Machine-learning estimates, not calculations

ML-estimated HSE06 predicts that As on Si's site next to interstitial C in alpha-quartz SiO2 (P3221) has a pair binding energy for As_Si⁻ + C_i⁰ -> (As_Si–C_i)⁻ (> 0 is attractive) of 2.03 eV.
ML-predicted HSE06 predicts that a tin–vacancy defect pair (Sn_Ge–V_Ge) in alpha-quartz germanium oxide (P3_121, No. 152) has a pair binding energy for Sn_Ge⁰ + V_Ge²⁻ -> (Sn_Ge–V_Ge)²⁻ (> 0 is attractive) of 0.79 eV.
estimated HSE06 gives Be on Hf's site next to a vacancy of Hf in monoclinic HfO2 (P21/c) a pair binding energy for Be_Hf²⁻ + V_Hf⁴⁻ -> (Be_Hf–V_Hf)⁶⁻ (> 0 is attractive) of -0.92 eV.
ML-r2SCAN predicts that diffusion of interstitial hafnium in ordered zinc blende InGaAs2 (q = +2) has a migration barrier of 1.15 eV.